Surrogate-model predictions

* P6/mmm LaGa2(10-12) on R-3m Ca2AsI(10-14): ML-predicted r2SCAN+rVV10 (remark: this method failed a lab check: work of separation) ideal work of separation (W_sep) 1 J m⁻²
* TiSi (110)–RuAl (110) interface: ML-predicted r2SCAN+rVV10 (remark: this method has passed no lab check, and failed one on pairs that react) separation work 3.6 J m⁻²